Predictions of a model fitted to DFT for real and hypothetical materials (not first-principles results)

ScTa6Ge in Pm
functional: ML-r²SCAN
Debye temperature: 259 K

Fe2Te3 in Cc
functional: ML-r2SCAN+rVV10
largest atomic moment: 3.24 μB

C8H8ClAgN2 in P-1
functional: ML-r2SCAN+rVV10 shifted to the HSE06 gap
Abbe number: 21.3

AlGaPdN in Pmn21
functional: ML-r²SCAN
lowest plasma frequency: 2.26 eV

HfTaW in Imma
functional: ML-r²SCAN
Debye temperature: 257 K

CaNi2Ge in I41/amd
functional: ML-r²SCAN
universal anisotropy index: 0.69

Y4PSe2S in P2/m
functional: ML-r²SCAN
interband ε2 (0.5 eV): 37.8

CuRhS2 in R-3m
functional: ML-r2SCAN+SOC
r2SCAN gap with the coupling: 0.84 eV

CuFeON in Pca21, at 300 K
functional: ML-r²SCAN
frequency below which heat is carried (90%): 153 cm-1

BaAg2VSeS3 in P1
functional: ML-r²SCAN
interband ε2 (1 eV): 2.79

Ni2SnGa4 in R-3m
functional: ML-r²SCAN
sunlight absorbed by an opaque piece: 30.8 %

ScHf2CuC in P4/mmm
functional: ML-r²SCAN
volume: 17.1 Å³/atom